Machine-learning estimates, not calculations

{"formula": "CoF2(100)/AgScO2(01-12) interface", "xc": "estimated r2SCAN+rVV10", "work of separation W_sep [J/m²]": 1}
{"formula": "Pd(111) on O-ended PdCoO2(0001) (delafossite structure)", "xc": "estimated r2SCAN+rVV10", "remark": "this method has passed no lab check, and failed one on pairs that react", "work of separation W_sep [J/m²]": 2.9}
{"formula": "Pa-3 PdAs2(100) on Fm-3m SrSe(100)", "xc": "estimated r2SCAN+rVV10", "remark": "this method failed a lab check: work of separation", "work of separation W_sep [J/m²]": 0.6}
{"formula": "Ir3Ge7(110)/tetragonal MoO2(101) interface", "xc": "estimated r2SCAN+rVV10", "work of separation W_sep [J/m²]": 1.6}
{"formula": "Au(100)/Zr(0001) interface", "xc": "estimated r2SCAN+rVV10", "work of separation W_sep [J/m²]": 4.1}
{"formula": "NdSb(100)/MgPSe3(0001) interface", "xc": "estimated r2SCAN+rVV10", "remark": "this method failed a lab check: work of separation", "work of separation W_sep [J/m²]": 0.5}
{"formula": "Cmcm NbB(001) on Fm-3m YSb(100)", "xc": "estimated r2SCAN+rVV10", "work of separation W_sep [J/m²]": 2.4}
{"formula": "VTc(110)/CuBS2(103) interface", "xc": "estimated r2SCAN+rVV10", "remark": "this method failed a lab check: work of separation", "work of separation W_sep [J/m²]": 2.2}
{"formula": "Ru7B3(0001)/TmMg(100) interface", "xc": "estimated r2SCAN+rVV10", "work of separation W_sep [J/m²]": 4.4}
{"formula": "Immm Nb3B4(001) on Fm-3m YPo(100)", "xc": "estimated r2SCAN+rVV10", "work of separation W_sep [J/m²]": 2.1}
{"formula": "La2O2S(01-11)/InS(010) interface", "xc": "estimated r2SCAN+rVV10", "work of separation W_sep [J/m²]": 0.8}
{"formula": "ScAlO3(100)/Sr2SnS4(010) interface", "xc": "estimated r2SCAN+rVV10", "work of separation W_sep [J/m²]": 0.8}
{"formula": "interface between NiAl(110) and Al-terminated LiAlO2(101)", "xc": "estimated r2SCAN+rVV10", "remark": "this method failed a lab check: a work of adhesion's change between two substrates", "work of separation W_sep [J/m²]": 1.8}
{"formula": "LaRh(001)/trigonal Si3N4(10-10) interface", "xc": "estimated r2SCAN+rVV10", "remark": "this method failed a lab check: work of separation", "work of separation W_sep [J/m²]": 2.8}
{"formula": "Ta2Si(112)/Pd(111) interface", "xc": "estimated r2SCAN+rVV10", "work of separation W_sep [J/m²]": 4.7}
{"formula": "P-4m2 HgCdTe2(100) [zincblende (110)] on Cmcm YBO3(100)", "xc": "estimated r2SCAN+rVV10", "work of separation W_sep [J/m²]": 0.9}
{"formula": "P4/mmm PdHg(111) on Pnma NiSi(111)", "xc": "estimated r2SCAN+rVV10", "work of separation W_sep [J/m²]": 2.9}
{"formula": "I-4 Ni3P(110) on P42/mnm CoGa3(100)", "xc": "estimated r2SCAN+rVV10", "work of separation W_sep [J/m²]": 2.6}
{"formula": "AcH2(111)/ZrW2(111) interface", "xc": "estimated r2SCAN+rVV10", "work of separation W_sep [J/m²]": 2.5}
{"formula": "Bi2O2Se(101)/SnTe(111) interface", "xc": "estimated r2SCAN+rVV10", "work of separation W_sep [J/m²]": 0.4}
{"formula": "ScPd3(110)/FePd(001) interface", "xc": "estimated r2SCAN+rVV10", "work of separation W_sep [J/m²]": 4.2}
{"formula": "SrHBr(001)/Na3OCl(100) interface", "xc": "estimated r2SCAN+rVV10", "work of separation W_sep [J/m²]": 0.2}
{"formula": "MgAl2Se4(0001)/TlSbTe2(0001) interface", "xc": "estimated r2SCAN+rVV10", "work of separation W_sep [J/m²]": 0.2}
{"formula": "P4mm PbTiO3(100) on R-3m Bi4Te3(10-11)", "xc": "estimated r2SCAN+rVV10", "work of separation W_sep [J/m²]": 0.3}